Estimates from a network trained on simulations for possibly hypothetical materials.

ML-r2SCAN predicts that ScCu8Ni (I4/mmm) has an absorption cross section per unit volume of a small sphere in water from 700 to 1350 nm of 3.9 μm²/μm³.